These calculated values have been blurred a little, so none is exact

| Formula | Symmetry | Case | Method | Remark | Result |
|---|---|---|---|---|---|
| La2O3 | P-3m1 | Ti migration by the interstitial mechanism, hexagonal, charge +2, unpaired electrons: 2 | approximate DFT-HSE06 | The lowest form's or the saddle's largest moves, in the smaller cell and then in HSE06, add up to over 0.8 Å, so HSE06's value is less sure | barrier to migration along the (0 0 1) plane 1.42 eV |
| hafnium oxide | Pca2<sub>1</sub> | interstitial sulfur diffusion, polar orthorhombic, 2- charge state | approximate DFT-r2SCAN | - | migration energy along [0 0 1] 1.26 eV |
| diamond-cubic Ge | Fd-3m | Ga on Ge's site next to P on Ge's site | approximate DFT-HSE06 | - | binding energy (energy cost of separating the pair) for Ga<sub>Ge</sub><sup>-1</sup> + P<sub>Ge</sub><sup>+1</sup> -> (Ga<sub>Ge</sub>-P<sub>Ge</sub>)<sup>0</sup> 0.41 eV |
| InP | F-43m | N migration by the interstitial mechanism, zinc-blende, charge 0, unpaired electrons: 1 | approximate DFT-r2SCAN | In r2SCAN, at the highest saddle, a mostly filled level lies 0.20 eV above the host's conduction edge, so with that method's gap the defect may not hold this charge there | 3D migration energy barrier E<sub>m</sub> 1.14 eV |
| gallium oxide | C2/m | interstitial sulfur diffusion, β-phase, 2+ charge state | approximate DFT-r2SCAN | - | migration energy along [0 1 0] 0.65 eV |
| wurtzite aluminum nitride | P6<sub>3</sub>mc | beryllium incorporated on the aluminum sublattice adjacent to germanium incorporated on the aluminum sublattice (Be<sub>Al</sub>–Ge<sub>Al</sub>) | approximate DFT-HSE06 | - | charge-state transition level (0/-2) referenced to the VBM 4.92 eV |
| α-quartz silica | P3<sub>2</sub>21 | magnesium incorporated on the silicon sublattice adjacent to sodium in an interstitial position (Mg<sub>Si</sub>–Na<sub>i</sub>) | approximate DFT-HSE06 | the host may rearrange around Mg_Si–Na_i(+1); the host may rearrange around Mg_Si(0) | binding energy (energy cost of separating the pair) for Mg<sub>Si</sub><sup>0</sup> + Na<sub>i</sub><sup>+1</sup> -> (Mg<sub>Si</sub>-Na<sub>i</sub>)<sup>+1</sup> 0.63 eV |
| B4 zinc oxide | - | lithium incorporated on the zinc sublattice adjacent to sulfur incorporated on the oxygen sublattice (Li<sub>Zn</sub>–S<sub>O</sub>) | approximate DFT-HSE06 | Li_Zn–S_O(+3) has rearranged away from the named sites; Li_Zn–S_O(+3) may not be converged | charge-state transition level (+3/+1) referenced to the VBM 0.16 eV |